| formula | space group | theory | states at the Fermi level [per eV per atom] |
|---|---|---|---|
| orthorhombic AlBi2Y5 | Pbam | ML-r²SCAN | 0.60 |